{"formula": "a-Si–Te–S (12 at.% Si, 61 at.% Te and 27 at.% S)", "xc": "ML-r²SCAN+rVV10", "remark": "a learned potential made the glass", "density [g/cm³]": 4.49}
{"formula": "SrSn₂As₂", "sg": "R3̄m", "case": "neutral V(As) defect, under arsenic-rich conditions", "xc": "ML-r²SCAN+rVV10", "defect formation energy [eV]": 2.55}
{"formula": "ordered Ga₀.₂Al₀.₈P", "sg": "Imm2", "case": "V(P) defect, under the most favorable growth conditions for the defect", "xc": "ML-r²SCAN+rVV10 with HSE06 band edges", "remark": "further charges may be stable", "formation energy with Fermi level in mid gap [eV]": 2.88}
{"formula": "orthorhombic GeSe (001) covered by tetragonal Zn₃P₂ (101), fit 2", "xc": "ML-r²SCAN+rVV10 with HSE06 band edges", "valence offset (film less substrate) [eV]": 0.24}
{"formula": "Co (0001)–Sb₂Te₃ monolayer interface", "xc": "ML-r²SCAN+rVV10", "unrelaxed work of separation [J/m²]": 1.46}
{"formula": "Ba₅PdP(101̄) surface", "sg": "P2₁/m", "xc": "ML-r²SCAN", "surface energy [J/m2]": 0.29}
{"formula": "CaNi(SO4)2", "sg": "C2/m", "xc": "ML-HSE", "predicted band gap [eV]": 5.64}
{"formula": "MnSn₉Cl₂OF₁₄", "sg": "Fdd2", "xc": "ML-r²SCAN+rVV10", "mean electron mass [m_e]": 1.19}
{"formula": "LaZn3P3", "sg": "Pnma", "case": "(001) surface", "xc": "ML-r²SCAN+rVV10", "surface energy [J/m2]": 0.72}
{"formula": "Cu₂PtS₄", "sg": "Imma", "xc": "ML-r²SCAN", "energy of formation [eV/atom]": -0.33}
{"formula": "I4/mcm Ta2Si(112) on P63/mmc WS2(0001)", "xc": "ML-r²SCAN+rVV10 with HSE06 band edges", "remark": "this method failed a lab check", "electron barrier [eV]": 0.55}
{"formula": "Ta₂BeZnSe₆", "sg": "P4₃32", "xc": "ML-r²SCAN+rVV10, from the Fermi surface", "mean plasma frequency [eV]": 1.37}
{"formula": "Cs₂Gd₄HgGeSe₃S₈", "sg": "P2₁/c", "xc": "ML-r²SCAN+rVV10", "energy of formation [eV/atom]": -1.62}
{"formula": "La₂B₄O₉(101̄) surface", "sg": "P2/c", "case": "from the bulk band edges", "xc": "ML-r²SCAN", "ionization energy [eV]": 6.77}
{"formula": "a-TaON (30.6 at.% Ta, 55.6 at.% O and 13.9 at.% N)", "xc": "ML-r²SCAN+rVV10", "remark": "a learned potential made the glass", "density [g/cm³]": 8.18}
{"formula": "Ca2ZnAsP", "sg": "R3m", "xc": "ML-r²SCAN", "mean lattice thermal conductivity with one isotope of each element at 300 K by the Boltzmann equation in r2SCAN [W/(m K)]": 2.72}
{"formula": "Y₁₅As₃Se₈O₁₀", "sg": "Pc", "xc": "ML-r²SCAN", "shear modulus [GPa]": 42.7}
{"formula": "GaAs₁₋ₓPₓ (x = 0.125)/In₀.₁₂₅Ga₀.₈₇₅P₀.₆₈₇₅Sb₀.₃₁₂₅, strained to Ge (110)", "xc": "ML-HSE06 + spin-orbit coupling", "remark": "this method failed a lab check", "hole barrier from the first layer into the second [eV]": -0.25}
{"formula": "SbCoF₆", "sg": "Fm3̄m", "xc": "ML-HSE", "electronic permittivity": 2.42}
{"formula": "KSbO(OH)4", "sg": "P-1", "xc": "ML-r²SCAN", "hole mass [m_e]": 15.1}
{"formula": "film of rhombohedral Sb (0001) on rhombohedral LaCuO₂ (011̄2)", "xc": "ML-r²SCAN+rVV10 with HSE06 band edges", "remark": "this method failed a lab check", "electron barrier [eV]": 2.17}
{"formula": "Pnma NiGe(001) on R-3c AlF3(10-14)", "xc": "ML-r²SCAN+rVV10 with HSE06 band edges", "remark": "this method failed a lab check", "electron barrier [eV]": 3.15}
{"formula": "Cs₄Rb₂Lu₃Pu₃Tl₆O₁₈", "sg": "P1̄", "xc": "ML-r²SCAN", "mean electron mass [m_e]": 10.0}
{"formula": "BeSi₇B₅₅As₇", "sg": "P1", "case": "V(As) defect", "xc": "ML-HSE", "remark": "further charges may be stable", "transition level above valence band (0/-1) [eV]": 1.93}
{"formula": "La₁₂Ge₉Te₄Se₂", "sg": "P2/m", "xc": "ML-r²SCAN+D4", "shear modulus [GPa]": 35.5}
{"formula": "Ca2HfTiN4", "sg": "R3m", "xc": "ML-r²SCAN", "bulk modulus [GPa]": 177}
{"formula": "Sr₇Ta₉VMo₄O₄₁", "sg": "R3̄c", "xc": "ML-r²SCAN+U and HSE06", "static permittivity": 32.9}
{"formula": "Ba2AgO2Cl", "sg": "R-3m", "xc": "ML-HSE", "static permittivity": 8.7}
{"formula": "K₉AlIn₂As₆", "sg": "C2/c", "xc": "ML-HSEsol", "predicted band gap [eV]": 1.29}
{"formula": "KNbO₃/PbTiO₃, strained to LaScO₃ (001)", "xc": "an ML model of a dielectric-dependent hybrid + spin-orbit coupling", "remark": "this method failed a lab check", "electron barrier from the first layer into the second [eV]": 0.38}
{"formula": "a-GaSe (atomic ratio Ga:Se = 10:90)", "xc": "an ML model of a learned potential", "density [g/cm³]": 4.19}
{"formula": "Au alloyed with Cu (T = 600 K)", "xc": "ML-r²SCAN", "free energy of segregation to grain boundaries [eV]": -0.15}